Ir<sub>2</sub>NCl<sub>3</sub> (P6<sub>1</sub>, #169) by ML-r2SCAN meta-GGA -> static dielectric constant 7.5
Fe<sub>23</sub>O<sub>32</sub> (C2/c, #15) by ML-r2SCAN+U and HSE06 -> static dielectric constant 18.1
Th<sub>3</sub>In<sub>2</sub>SiS<sub>11</sub> (P4<sub>2</sub>mc, #105) by ML-r2SCAN+rVV10 and HSE06 -> static dielectric constant 14.5
SrCuP2O7 (P-1) by ML-r2SCAN and HSE06 -> static dielectric constant 7.8
TiVO<sub>4</sub>(NO<sub>3</sub>) (Pcca, #54) by ML-r2SCAN meta-GGA -> static dielectric constant 15.6
K2YNb5O15 (Cmmm) by ML-r2SCAN meta-GGA -> static dielectric constant 113
LiSrLaTeO6 (Pc) by ML-r2SCAN meta-GGA -> static dielectric constant 16.6
CaBi2Ta2O9 (Cmc21) by ML-r2SCAN meta-GGA -> static dielectric constant 61.4
BaTh(BO3)2 (Pmc2_1) by ML-HSE06 hybrid DFT -> static dielectric constant 14.3
magnesium bismuthide (Mg<sub>3</sub>Bi<sub>2</sub>) (I-42d, #122) by ML-r2SCAN meta-GGA -> static dielectric constant 20.2
RbCuHfSeS<sub>2</sub> (Cmcm, #63) by ML-r2SCANh -> static dielectric constant 28.8
YAs<sub>7</sub>O<sub>19</sub> (P6<sub>3</sub>22, #182) by ML-r2SCAN meta-GGA -> static dielectric constant 11.0
Cu2Al2TeS3 (C2) by ML-r2SCAN and PBEsol+U -> static dielectric constant 9.4
Cs2Mn5Tl3F15 (P31m) by ML-r2SCAN+U and HSE06 -> static dielectric constant 14.5
RaCoO<sub>2</sub> (Cmcm, #63) by ML-r2SCANh -> static dielectric constant 17.2
Mg2ZnAs2 (P21/m) by ML-r2SCAN and r2SCAN+rVV10 -> static dielectric constant 23.6